Machine-learning estimates, not calculations

crystal & functional & remark & work of separation [J/m²] \\
\hline
bcc Na (110) on hexagonal MgB$_2$ (0001) & estimated r²SCAN+rVV10 & - & 1.96 \\
hexagonal Sm (0001) on hexagonal ZnO (10$\bar{1}$0) & estimated r²SCAN+rVV10 & this method failed a lab check: work of separation & 2.58 \\
rhombohedral CdCN$_2$ (01$\bar{1}$2) on β-PbF$_2$ (111) & estimated r²SCAN+rVV10 & - & 0.65 \\
antiperovskite Ti$_3$InN (111) on monoclinic CuAl (001) & estimated r²SCAN+rVV10 & - & 3.07 \\
rhombohedral B$_6$As (01$\bar{1}$2) on trigonal MgI$_2$ (0001) & estimated r²SCAN+rVV10 & - & 0.14 \\
cubic LaPb$_3$ (111) on B2 TiTc (111) & estimated r²SCAN+rVV10 & - & 2.48 \\
Pm-3m RuAl(111) on Fm-3m ThN(100) & estimated r²SCAN+rVV10 & - & 3.8 \\
tetragonal CuAl$_2$ (211) on orthorhombic ZrGe$_2$ (001) & estimated r²SCAN+rVV10 & - & 2.09 \\
cubic Si (100) on tetragonal Ba$_2$PbO$_4$ (001) & estimated r²SCAN+rVV10 & - & 2.41 \\
Pm-3m YMg(100) on Cmcm ScGe2(001) & estimated r²SCAN+rVV10 & - & 2.68 \\
Fm-3m Ir(110) on I4/mcm TlInSe2(100) & estimated r²SCAN+rVV10 & this method failed a lab check: work of separation & 1.84 \\
Cd (0001)/LaGaO$_3$ (100) & estimated r²SCAN+rVV10 & this method failed a lab check: a work of adhesion's change between two substrates & 0.66 \\